Neural-network predictions (not simulated directly).

compound & space group & system & method & remark & result \\
\hline
cubic InP (110)/cubic K₂PtCl₆ (110) interface & - & - & ML-r2SCAN+rVV10 & this method failed a lab check & work of separation (WoS) 0.38 J m⁻² \\
amorphous Se50Al50 oxynitride with 34% N & - & - & ML-r²SCAN & a learned potential made the glass & dielectric constant κ (static) 10.0 \\
Ba2YPuO6 & C2/m & - & ML-HSE & - & formation energy per atom -3.20 eV per atom \\
Lu₂O₅Zr & Cmcm, No. 63 & - & ML-r²SCAN & without LO-TO splitting & highest phonon wavenumber at q = 0 (without LO–TO splitting) 714 1/cm \\
K₂₂Sb₃₃Se₄₅ glass (at.%) & - & - & ML-r2SCAN with HSE06's shift & a learned potential made the glass; this method failed a lab check & estimated band gap energy by the Tauc method 1.53 eV \\
B₅CuLuO₁₀ & Ibam, No. 72 & - & ML-r2SCAN and HSE06 & - & static dielectric constant ε0 6.8 \\
Ca in Pt at 600 K & - & - & ML-r²SCAN & - & intergranular segregation free energy -0.81 eV \\
C3In5 & I4/mmm & neutral C vacancy, C-rich & ML-r²SCAN & - & defect formation energy 0.58 eV \\